| crystal | symmetry | case | theory | remark | result |
|---|---|---|---|---|---|
| intermetallic Zr<sub>3</sub>Pd<sub>3</sub>Bi<sub>4</sub> | #220 | - | ML-r2SCAN | - | modulus of rigidity 40.3 GPa |
| amorphous Si77Li16Ge7 oxide | - | - | ML-r2SCAN | a learned potential made the glass | ε(0) 4.68 |
| junction between AlGaSb (Al content 25%) and AlGaSb (Al content 87.5%) on In<sub>0.3125</sub>Ga<sub>0.6875</sub>Sb(110) | - | - | ML-HSE06 + spin-orbit coupling | this method failed a lab check | band offset VBM(Al<sub>0.25</sub>Ga<sub>0.75</sub>Sb) − VBM(Al<sub>0.875</sub>Ga<sub>0.125</sub>Sb) 0.31 eV |
| In0.6875Al0.3125P/In0.4375Ga0.5625As on InP(001) | - | - | ML-HSE06 + spin-orbit coupling | this method failed a lab check | band offset CBM(In<sub>0.4375</sub>Ga<sub>0.5625</sub>As) − CBM(In<sub>0.6875</sub>Al<sub>0.3125</sub>P) -0.71 eV |
| zinc aluminum telluride (ZnAl<sub>2</sub>Te<sub>4</sub>) | #31 | - | ML-r2SCAN | - | m<sub>e</sub>* 0.40 m_e |
| TaB<sub>2</sub>(10-11) [P6/mmm]/AlGa<sub>3</sub>N<sub>4</sub>(010) [Cm] [wurtzite (11-20)] interface | - | - | ML-r2SCAN+rVV10 | this method failed a lab check | interfacial work of separation 1.84 J m⁻² |
| tantalum bismuth carbide (Ta<sub>2</sub>BiC) | #194 | (0001) surface | ML-RPBE | - | adsorption energy of atomic nitrogen at the GGA-RPBE level -1.30 eV |
| ordered Mg<sub>0.5</sub>Cd<sub>0.5</sub>Se | #115 | In incorporated on the Cd sublattice (InCd), in the growth that favours it most | ML-r2SCAN+rVV10 with HSE06 band edges | further charges may be stable | formation energy with the Fermi level at midgap -0.32 eV |